Learned estimates of DFT results for materials that may not exist:

Compound & Space group & Functional & Plasma frequency [eV] \\
\hline
Te2PdAg & P21/m & ML-DFT-r2SCAN & 4.17 \\
Mg$_2$Pd$_3$TiS$_8$ & C2/m, monoclinic & ML-DFT-r2SCAN & 1.87 \\
Mg6AuIn5 & Cmmm & ML-DFT-r2SCAN & 8.06 \\
Mg$_4$In$_3$Al & P4/mmm, tetragonal & ML-DFT-r2SCAN & 8.87 \\